Estimates, from a fitted model

Table. ML-estimated bulk modulus [GPa].
GaP0.96O0.04 88
SnRh2S 138
cubic AlCo2Ag3 (Fd-3m) 123
ErKW2O8 113
Cr3As4 100
KC4O2F2H3S 13.8
Zr1.9AlNb0.1C 129
Eu0.12Fe0.88O2H 126
Hf0.1Mo0.9 240
Al10Co2O17 225
CeFeO3 166
Li2VSnO5 99
Ca2NiO2Cu2Se2 69
Na5ZrGaGe2C 37.4
Sr2NiO2Pd1.56Cu0.44Se2 73
GaNiAu3 156